Y3TaO7 (010) covered by VRh3 (100) / ML-r2SCAN+rVV10 (remark: this method failed a lab check) / W_sep 1.56 J/m²
P-3m1 CaO2H2(0001) on Fm-3m TbTe(100) / ML-r2SCAN+rVV10 (remark: this method failed a lab check) / W_sep 0.48 J/m²
BiS2 (10-1) covered by ZnIn2Se4 (100) / ML-r2SCAN+rVV10 (remark: this method failed a lab check) / W_sep 0.51 J/m²
CaSb2O6 (10-11) covered by NbAs (101), lattice match 4 / ML-r2SCAN+rVV10 (remark: this method failed a lab check) / W_sep 2.10 J/m²
P4mm PbTiO3(210) on P4/nmm PbBrF(001) / ML-r2SCAN+rVV10 (remark: this method failed a lab check) / W_sep 0.51 J/m²
ZnSnO3 (11-20) covered by PrH2 (110) / ML-r2SCAN+rVV10 (remark: this method failed a lab check) / W_sep 2.65 J/m²
Fe2B (001) covered by LaSeF (10-10) / ML-r2SCAN+rVV10 (remark: this method failed a lab check) / W_sep 1.13 J/m²
Immm Ti3B4(001) on Pnma IrGe(001) / ML-r2SCAN+rVV10 (remark: this method failed a lab check) / W_sep 3.50 J/m²
Pnma HfSi(001) on Cmce Ba2PdF6(111) / ML-r2SCAN+rVV10 (remark: this method failed a lab check) / W_sep 1.60 J/m²
TmAu (110) covered by Ti3AlC2 (0001), lattice match 4 / ML-r2SCAN+rVV10 (remark: this method failed a lab check) / W_sep 3.09 J/m²
CuSbS2 (001) covered by BiInO3 (110) / ML-r2SCAN+rVV10 (remark: this method failed a lab check) / W_sep 0.72 J/m²
rhombohedral Al2O3 (0001) covered by Rb3AuO (100) / ML-r2SCAN+rVV10 (remark: this method failed a lab check) / W_sep 1.79 J/m²
AlInAs2 (100) [zincblende (110)] covered by YSb (100) / ML-r2SCAN+rVV10 (remark: this method failed a lab check) / W_sep 0.63 J/m²
ZnGeAs2 (110) covered by monoclinic MoO2 (010) / ML-r2SCAN+rVV10 (remark: this method failed a lab check) / W_sep 0.78 J/m²
BaS (100) covered by SnTe (100) / ML-r2SCAN+rVV10 (remark: this method failed a lab check) / W_sep 0.52 J/m²
GeSb2Te4 (0001) covered by WC (11-20) / ML-r2SCAN+rVV10 (remark: this method failed a lab check) / W_sep 1.50 J/m²
P4/nmm HfSiS(001) on P63/mmc Ru(10-10) / ML-r2SCAN+rVV10 (remark: this method failed a lab check) / W_sep 2.26 J/m²
Cmcm Nb2B3(010) on P21/c SrNb2O6(010) / ML-r2SCAN+rVV10 (remark: this method failed a lab check) / W_sep 2.17 J/m²
rhombohedral LaAlO3 (0001) covered by PbF2 (111) / ML-r2SCAN+rVV10 (remark: this method failed a lab check) / W_sep 1.34 J/m²
CaSO4 (001) covered by CaMg2As2 (10-11) / ML-r2SCAN+rVV10 (remark: this method failed a lab check) / W_sep 0.46 J/m²
InGaSb2 (100) [zincblende (110)] covered by CoSi2 (110) / ML-r2SCAN+rVV10 (remark: this method failed a lab check) / W_sep 1.52 J/m²
YMg (100) covered by MoC (10-10), lattice match 4 / ML-r2SCAN+rVV10 (remark: this method failed a lab check) / W_sep 3.72 J/m²
Ba3As2O8 (0001) covered by MgBr2 (0001), lattice match 2 / ML-r2SCAN+rVV10 (remark: this method failed a lab check) / W_sep 0.21 J/m²
P63/mmc WS2(0001) on I4/m Ga2Te5(101) / ML-r2SCAN+rVV10 (remark: this method failed a lab check) / W_sep 0.25 J/m²
Fm-3m TaN(100) on I4/mmm TiH2(101), fit 2 / ML-r2SCAN+rVV10 (remark: this method failed a lab check) / W_sep 2.36 J/m²
AlGaN2 (100) [wurtzite (11-20)] covered by Mg2Si (110) / ML-r2SCAN+rVV10 (remark: this method failed a lab check) / W_sep 1.62 J/m²
TlBr (100) covered by TiIr3 (110) / ML-r2SCAN+rVV10 (remark: this method failed a lab check) / W_sep 1.16 J/m²
hexagonal MoTe2 (0001) covered by CaO (100) / ML-r2SCAN+rVV10 (remark: this method failed a lab check) / W_sep 0.39 J/m²
Cmcm TlI(001) on P213 CoSi(100) / ML-r2SCAN+rVV10 (remark: this method failed a lab check) / W_sep 0.87 J/m²
Dy (0001) covered by Bi4Se3 (0001) / ML-r2SCAN+rVV10 (remark: this method failed a lab check) / W_sep 2.64 J/m²
CoPt (101) covered by W5Si3 (100) / ML-r2SCAN+rVV10 (remark: this method failed a lab check) / W_sep 3.57 J/m²
P42/mnm MgH2(110) on Fm-3m CaS(100) / ML-r2SCAN+rVV10 (remark: this method failed a lab check) / W_sep 0.47 J/m²